Calculated results with some random noise added

Q: What does approximate HSE06 give for the Ba_Hf–La_Hf center in baddeleyite-type HfO2 (remark: the host may rearrange around Ba_Hf–La_Hf(0); the host may rearrange around Ba_Hf(0))?
A: The pairing energy for neutral pair from neutral constituents (isolated defects minus complex) is 0.35 eV.